However they are worded, all statements below give machine-learned estimates of the named method's results, not calculations or measurements. Some random noise has been added.

For Bi occupying one O site directly beside an interstitial Zr atom in La2O3 (P-3m1), we find the ML-HSE06 binding energy (drop in energy from two distant neutral defects to one neutral pair) to be about 3.0 eV.
If you need the neutral complex binding energy for the first-neighbour pair formed by H at a site normally held by S and an extra Cl atom between lattice sites in bulk 2H-MoS2, ML-HSE06 gives about 2.40 eV.
Here the defect-pair binding energy (all species neutral, positive for attraction) for a vacant As site and an extra B atom between lattice sites side by side in zinc-blende BAs is given by ML-HSE06 as 5.5 eV.
In ML-HSE06, the defect binding energy (pair and separate parts all uncharged, positive means bound) associated with a defect pair in wurtzite BeO with the Ba-on-Be substitution next to Cu at an interstitial site is 1.2 eV.
When one O atom in place of a host N atom next to the Co interstitial in AlN is treated with ML-HSE06, the pair binding energy (neutral charge states, negative if unbound) is 0.79 eV.
